Estimates, from a fitted model

For each compound: ML-estimated fundamental gap [eV]; ML-estimated Debye temperature Θ_D [K]; ML-estimated polycrystalline shear modulus [GPa]; ML-estimated enthalpy of formation ΔH_f [eV/atom]
TlSmGeSe4, 1.7 173 15.4 -1.02
CeLaO3, 2.7 354 52 -3.79
SiRb4Se4, 2.8 144 7.0 -1.28
Bi2Cs2MnSiTe7, 0.61 128 10.1 -0.52
Cl0.4Br0.6, 2.3 123 4.54 -0.11
AuPdS2, 0.8 197 21.6 -0.21
RbAlCl4 [P21/c], 7.2 164 5.3 -2.09
KGa(IO3)4, 4.1 234 18.0 -0.77
Rb4Nb2S11, 2.3 186 8.7 -1.04
Gd6WS12, 1.9 274 34.8 -1.97
WSe2O9, 3.7 259 18.7 -1.08
ICl2.4Br0.6, 2.1 125 5.1 -0.32
Fe(BrO3)3, 2.5 266 17.7 -0.25
MnCdSe2, 2.4 187 14.3 -0.76
BeSiP2, 2.0 657 72 -0.50
MoTe1.54Se0.46 [P21/m], 0.63 183 24.2 -0.39